Neural-network predictions

Crystal, Functional, Remark, Result
RbCaF3(100) (Pm-3m) deposited on As2O5(100) (P2_12_12_1), ML-r2SCAN+rVV10 with HSE06 band edges, -, valence band offset E_v(RbCaF3) − E_v(As2O5) -0.3 eV
"P4/nmm LaSF(001) on P63/mmc K3Bi(10-10), fit 2", ML-r2SCAN+rVV10 with HSE06 band edges, -, valence band offset E_v(LaSF) − E_v(K3Bi) -2.6 eV
Ba3Nb2O8(0001) (R-3m) deposited on Ba4Ta2O9(0001) (P6_3/m), ML-r2SCAN+rVV10 with HSE06 band edges, -, valence band offset E_v(Ba3Nb2O8) − E_v(Ba4Ta2O9) -0.6 eV
KH(110) (Fm-3m) deposited on Ca2Ta2O7(001) (P-1), ML-r2SCAN+rVV10 with HSE06 band edges, -, valence band offset E_v(KH) − E_v(Ca2Ta2O7) 2.1 eV
BaHBr(001) (P4/nmm) deposited on HfS3(001) (P2_1/m), ML-r2SCAN+rVV10 with HSE06 band edges, -, valence band offset E_v(BaHBr) − E_v(HfS3) 0.3 eV
BaO(100) (Fm-3m) deposited on CuGaSe2(110) (I-42d), ML-r2SCAN+rVV10 with HSE06 band edges, -, valence band offset E_v(BaO) − E_v(CuGaSe2) -0.7 eV
CdTe(110) (F-43m) deposited on Cu2O(110) (Pn-3m), ML-r2SCAN+rVV10 with HSE06 band edges, -, valence band offset E_v(CdTe) − E_v(Cu2O) 0.0 eV
ZnS(100) (F-43m) deposited on Sb2Te3(0001) (R-3m), ML-r2SCAN+rVV10 with HSE06 band edges, -, valence band offset E_v(ZnS) − E_v(Sb2Te3) -0.6 eV
"MgCl2(0001) (P-3m1) deposited on SnO2(110) (P4_2/mnm), fit 3", ML-r2SCAN+rVV10 with HSE06 band edges, -, valence band offset E_v(MgCl2) − E_v(SnO2) 0.1 eV
Sb2S3(100) (Pnma) deposited on MoTe2(0001) (P6_3/mmc), ML-r2SCAN+rVV10 with HSE06 band edges, -, valence band offset E_v(Sb2S3) − E_v(MoTe2) -0.6 eV
Cd2GeAs4(100) (Pnma) deposited on Ag2GeS3(100) (Cmc2_1), ML-r2SCAN+rVV10 with HSE06 band edges, -, valence band offset E_v(Cd2GeAs4) − E_v(Ag2GeS3) 1.0 eV
PbBi2S4(001) (Pnma) deposited on TiO2(110) (P4_2/mnm), ML-r2SCAN+rVV10 with HSE06 band edges, -, valence band offset E_v(PbBi2S4) − E_v(TiO2) 1.8 eV
Pbca ZnAs(100) on Pnma Sb2Se3(100), ML-r2SCAN+rVV10 with HSE06 band edges, -, valence band offset E_v(ZnAs) − E_v(Sb2Se3) 0.8 eV
P-3m1 BaMg2As2(10-11) on R-3m NaYS2(0001), ML-r2SCAN+rVV10 with HSE06 band edges, -, valence band offset E_v(BaMg2As2) − E_v(NaYS2) 2.0 eV
"PtS(100) (P4_2/mmc) deposited on Ag2GeS3(110) (Cmc2_1), fit 2", ML-r2SCAN+rVV10 with HSE06 band edges, -, valence band offset E_v(PtS) − E_v(Ag2GeS3) 0.3 eV
MgCl2(0001) (P-3m1) deposited on SrTiO3(110) (Pm-3m), ML-r2SCAN+rVV10 with HSE06 band edges, -, valence band offset E_v(MgCl2) − E_v(SrTiO3) -1.9 eV
ZnWO4(110) (P2/c) deposited on UO2F2(0001) (R-3m), ML-r2SCAN+rVV10 with HSE06 band edges, -, valence band offset E_v(ZnWO4) − E_v(UO2F2) 0.7 eV
P212121 GeF2(100) on P42/nmc ZrO2(100), ML-r2SCAN+rVV10 with HSE06 band edges, -, valence band offset E_v(GeF2) − E_v(ZrO2) 1.4 eV
AlNbO4(20-1) (C2/m) deposited on Ge(111) (Fd-3m), ML-r2SCAN+rVV10 with HSE06 band edges, -, valence band offset E_v(AlNbO4) − E_v(Ge) -3.0 eV
CaF2(110) (Fm-3m) deposited on CaSnO3(0001) (R-3), ML-r2SCAN+rVV10 with HSE06 band edges, -, valence band offset E_v(CaF2) − E_v(CaSnO3) -2.3 eV
F-43m BeS(110) on P-3m1 SrMg2N2(0001), ML-r2SCAN+rVV10 with HSE06 band edges, -, valence band offset E_v(BeS) − E_v(SrMg2N2) -2.0 eV
Rh2O3(100) (Pbcn) deposited on GaN(10-10) (P6_3mc), ML-r2SCAN+rVV10 with HSE06 band edges, -, valence band offset E_v(Rh2O3) − E_v(GaN) 0.3 eV
MoS2(0001) (P6_3/mmc) deposited on PrBr3(10-10) (P6_3/m), ML-r2SCAN+rVV10 with HSE06 band edges, 4f levels left out, valence band offset E_v(MoS2) − E_v(PrBr3) 2.1 eV
Pnma LaAsTe(100) on P-6m2 GaSe(0001), ML-r2SCAN+rVV10 with HSE06 band edges, -, valence band offset E_v(LaAsTe) − E_v(GaSe) 1.6 eV
"BeTe(110) (F-43m) deposited on WSe2(0001) (P6_3/mmc), fit 2", ML-r2SCAN+rVV10 with HSE06 band edges, -, valence band offset E_v(BeTe) − E_v(WSe2) -0.5 eV
MgGeO3(11-1) (C2/c) deposited on SbI3(0001) (R-3), ML-r2SCAN+rVV10 with HSE06 band edges, -, valence band offset E_v(MgGeO3) − E_v(SbI3) -1.5 eV
SrIn2O4(101) (Pnma) deposited on ZrS2(0001) (P-3m1), ML-r2SCAN+rVV10 with HSE06 band edges, -, valence band offset E_v(SrIn2O4) − E_v(ZrS2) -1.0 eV
I-4 BAsO4(100) on P-4m2 InGaP2(112) [zincblende (110)], ML-r2SCAN+rVV10 with HSE06 band edges, -, valence band offset E_v(BAsO4) − E_v(InGaP2) -5.2 eV
CaCl2(110) (Pnnm) deposited on Al2O3(0001) (R-3c), ML-r2SCAN+rVV10 with HSE06 band edges, -, valence band offset E_v(CaCl2) − E_v(Al2O3) 0.2 eV
LaRhO3(110) (Pnma) deposited on MoTe2(0001) (P6_3/mmc), ML-r2SCAN+rVV10 with HSE06 band edges, -, valence band offset E_v(LaRhO3) − E_v(MoTe2) -0.1 eV
TlAlF4(001) (P4/mmm) deposited on CuScO2(11-20) (P6_3/mmc), ML-r2SCAN+rVV10 with HSE06 band edges, -, valence band offset E_v(TlAlF4) − E_v(CuScO2) -2.3 eV
GeO2(110) (P4_2/mnm) deposited on SrTiO3(100) (Pm-3m), ML-r2SCAN+rVV10 with HSE06 band edges, -, valence band offset E_v(GeO2) − E_v(SrTiO3) -0.7 eV